compound, space group, system, functional, remark, result
amorphous 68.1Al2O3–31.9GeO2 (mol%), -, -, ML-r2SCAN+rVV10, a learned potential made the glass, Young modulus 148 GPa
amorphous SiO2/HfO2 with an oxide layer of 75% Mg and 25% Al, -, -, ML-DFT-r2SCAN, a learned potential made the glass; this method failed a lab check; the HfO2 is largely crystalline, change in threshold voltage -0.25 V
Ag3NbSe2S2, Cmm2, substitutional manganese on the niobium site, ML-r2SCAN+rVV10 with HSE06 band edges, further charges may be stable, E(0/1-) - E_VBM 0.9 eV
Ti3Se4(10-10) deposited on Nd2O2Se(0001), -, -, ML-r2SCAN+rVV10 with HSE06 band edges, this method failed a lab check; 4f levels left out, n-type Schottky barrier 0.7 eV
Sr2Bi2O5, P21/m, (100) slab, ML-DFT-r2SCAN, -, ionization potential (IP) 5.2 eV
LaInSe2F2, R-3m, (0001) slab, ML-r2SCAN+rVV10, -, ionization potential (IP) 6.0 eV
"R-3c AlF3(10-14) on Fm-3m MgO(100), fit 2", -, -, ML-r2SCAN+rVV10, this method failed a lab check, work of interfacial separation 0.8 J/m²
Ce2AlFe2B4, R-3m, -, ML-DFT-r2SCAN, -, heat of formation -0.4 eV per atom
CsCuGaF6, P1, -, ML-r2SCAN+U, -, shear modulus G 19 GPa
LiSi2N3, Cmc21, -, ML-DFT-r2SCAN, -, low-frequency dielectric constant 8
Pa2Nb3CrCoB14, P3m1, -, ML-DFT-r2SCAN, -, K0 256 GPa
NbRuAu, Pmma, (201) slab, ML-DFT-r2SCAN, -, E_vac − EF 4.7 eV
interface of In0.0625Al0.125Ga0.8125As0.75P0.25 with GaAs on a (110) GaAs substrate, -, -, ML-HSE06 + SOC, this method failed a lab check, conduction band lineup (GaAs measured from In0.0625Al0.125Ga0.8125As0.75P0.25) -0.1 eV
K4Mg2SnGe, Amm2, -, ML-DFT-r2SCAN, -, effective mass of electrons 0.27 mₑ
6H-SiC(000-1)/V2C interface, -, -, ML-r2SCAN with HSE06 band edges, this method failed a lab check, n-type Schottky barrier 1.3 eV
TiN(100) deposited on RbF(100), -, -, ML-r2SCAN+rVV10 with HSE06 band edges, this method failed a lab check, n-type Schottky barrier 0.8 eV
amorphous 22Al2O3–39SiO2–39MgO (mol%), -, -, ML-DFT-HSE06, a learned potential made the glass, predicted bandgap energy with band tails included 5.3 eV
ordered Zr0.8Hf0.2Ge, R-3m, -, ML-DFT-r2SCAN, -, K0 120 GPa
Ba2Sr14Ni7TeRh8O48, P21/c, -, ML-r2SCAN+U, -, predicted band-gap energy 0.0 eV
In0.5Ga0.5As/Cd0.5625Mg0.4375S0.1875Se0.8125 on InAs(001), -, -, ML-HSE06 + SOC, this method failed a lab check, valence band lineup (In0.5Ga0.5As measured from Cd0.5625Mg0.4375S0.1875Se0.8125) 1.3 eV
BaUS2, R-3m, -, ML-DFT-HSE06, -, predicted band-gap energy 0.0 eV
Ca7CuFe8As16O44, Fmmm, -, ML-r2SCAN+U, -, K0 85 GPa
Zr10Si3Sn3Ge10Sb3As3, P-62m, -, "ML-r2SCAN, quasi-harmonic to first order", -, r²SCAN orientation-averaged coefficient of linear thermal expansion at 300 K 11 10⁻⁶/K
Mn4FeB5, Pnma, "neutral manganese-site vacancy, Mn-rich", ML-DFT-r2SCAN, -, energy of formation 2.2 eV
Sr(111) deposited on TaC(001), -, -, ML-r2SCAN+rVV10, this method failed a lab check, work of separation (WoS) 1.4 J/m²
"HfNi on a-ZrO2, with 4.5 O/nm² at the interface", -, -, ML-DFT-r2SCAN, a learned potential made the glass; this method failed a lab check, effective workfunction Φ_eff 3.7 eV
a-Ge19Sb28Se40Te13, -, -, ML-DFT-HSE06, a learned potential made the glass, predicted bandgap without tail states 1.6 eV
Na2OF5, I4/mmm, (310) slab, ML-DFT-r2SCAN, -, surface energy 0.2 J/m²
a-Sb56Ge11Se29S4, -, -, ML-r2SCAN+rVV10, a learned potential made the glass, Young modulus 27 GPa
amorphous Nb93Pb7 oxide, -, -, ML-r2SCAN+rVV10, a learned potential made the glass, formation energy -2.8 eV per atom
interface of PbTiO3 with LaScO3 on a (001) KTaO3 substrate, -, -, an ML model of a dielectric-dependent hybrid + SOC, this method failed a lab check, valence band lineup (PbTiO3 measured from LaScO3) 1.0 eV
Mg15ZnS16, Cmm2, Zn on S's site, ML-r2SCAN+rVV10 with HSE06 band edges, further charges may be stable, E(0/1-) - E_VBM 3.9 eV